Estimates, from a fitted model

Columns: ML-estimated band gap [eV]; ML-estimated thermal conductivity κ [W/(m K)]; ML-estimated Debye temperature [kelvin]; ML-estimated atomic volume Ω [Å^3]
Na2EuNb2Se11 (sodium europium niobium selenide) = 1.09 0.9 180 26
NiZnPdO4 (nickel zinc palladium oxide) = 1.89 5.1 420 10.7
CsBa2Nb2.88Ta0.12O10 = 3.30 1.4 360 15.4
K2SnIBr5 = 2.20 0.50 130 35
DyIO0.85S0.15 = 3.92 2.2 190 25
BaY2S4 = 2.95 1.9 300 25
K7MnBS6 = 2.79 1.1 220 28
Sr0.01Ba0.99Se = 3.53 4.4 210 36
LiScSe2 (lithium scandium selenide) [R-3m, #166] = 2.20 2.7 300 21
La2Sc3TaMn2O12 = 2.92 2.1 460 12.5
Ge0.87Pb0.13O2 = 3.52 13 540 10.5
PrCoN1.7O0.3 = 0.67 4.5 390 13.7
SrTi0.3Te0.7O3 = 3.43 1.0 330 15.3
Ag0.85Cu0.15Bi2I7 = 1.56 0.29 110 40
CaLa6O10 = 5.39 1.9 390 16.2
Eu0.42Ba0.58Cd2As2 (europium barium cadmium arsenide) [P-3m1, #164] = 0.63 1.7 220 26